crystal & symmetry & system & method & migration barrier [eV] \\
\hline
Cr1 Ga1 & I4$_1$/amd, tetragonal & vacancy-mediated Ga self-diffusion, path: the easiest & ML-r2SCAN on a learned potential's paths & 0.40 \\
Hg8 Mn1 P14 S1 & Cm, monoclinic & vacancy-mediated S self-diffusion, path: the easiest & ML-r2SCAN+rVV10 on a learned potential's paths & 1.94 \\
K2Hg(SO4)2 & R-3m & K migration by the vacancy mechanism, charge: 1, path: the easiest & ML-HSE06 on a learned potential's paths & 0.65 \\
Co2In3 & I4/mmm & In migration by the vacancy mechanism, path: the easiest & ML-r2SCAN on a learned potential's paths & 0.52 \\